Estimates, from a fitted model

Each compound, then its ML-estimated polycrystalline Young's modulus [gigapascals]
NiCdInS3 60
ONiSb (F-43m) 150
Mg2Ge0.1Si0.9 110
GaCo3N 240
GeZn3 76
Li5Al2In3Si5 110
Cr3Pt5 300
GaN2 350
Zr0.8Nb0.2C (Fm-3m) 430
Mn0.9Zr0.1N (Fm-3m) 260
Lu2CoAl3 (P6_3/mmc) 160
GeSbSe3 40
Na0.01Ni0.99O 230
Ce0.73Sm0.27O1.925 210
Hf1.8Ni2Sn1.2 190
Al2.88Ge0.12Ni2 230
Sr0.99Hg0.01S (Fm-3m) 80
Al0.716Ni0.9894Mg0.1178Cu0.1768 (Pm-3m) 180
Rh3Pb 170
LaBiO3 (Pnma) 100
Ba9Mg2Ti2Sb3N7 63
TiB4 480
MgNi3O4 250
Pt5Br6 29